Machine-learning estimates, not calculations

{"compound": "zinc-blende GaAs", "system": "In on the Ga site next to a Na atom occupying a Ga site", "method": "surrogate HSE06", "remark": "shallow levels aren't counted", "0/-1 transition level relative to the CBM (downward) [eV]": 1.2}
{"compound": "alpha-Al2O3", "space_group": "R-3c", "system": "interstitial Cu directly beside Hf substituting for Al", "method": "estimated HSE06", "remark": "shallow levels aren't counted", "E_C − ε(0/-1) [eV]": 0.83}
{"compound": "wurtzite GaN", "space_group": "P63mc", "system": "Sn_Ga substitution beside Nb at a Ga site", "method": "ML-predicted HSE06", "remark": "shallow levels aren't counted", "+3/+2 thermodynamic level below the CBM [eV]": 1.59}
{"compound": "quartz-type GeO2", "system": "Li at an interstitial site as a nearest neighbour of the O-on-Ge substitution", "method": "surrogate HSE06", "remark": "shallow levels aren't counted", "+1/0 transition level relative to the CBM (downward) [eV]": 2.37}
{"compound": "4H-SiC", "system": "1NN complex of the O-on-Si substitution with Cl on the Si sublattice", "method": "ML-estimated HSE06", "remark": "shallow levels aren't counted", "+2/+1 transition level relative to the CBM (downward) [eV]": 1.8}